Machine-learning estimates, not calculations

According to ML-HSE06, a Li_i interstitial next to interstitial nitrogen in HfO2 (space group Pca21) has a binding energy (positive if they attract) (Li_i(+1) + N_i(+3) → Li_i–N_i(+4)) of -0.03 eV.
According to surrogate HSE06, S on the O site paired with a Cr interstitial in corundum (Al2O3) (remark: shallow levels aren't counted) has a 0/-1 transition level relative to the CBM (downward) of 0.72 eV.